Surrogate-model predictions

At the estimated r²SCAN+rVV10 level, a Ni(100) (Fm-3m)/Cs2SnCl6(111) (Fm-3m) junction (remark: this method failed a lab check: work of separation) shows a work of separation of 1.21 J/m^2.

According to estimated r²SCAN+rVV10, a NbP(001) (I4_1md)/FeBO3(10-14) (R-3c) junction (remark: this method failed a lab check: work of separation) has a work of separation of 2.65 J/m^2.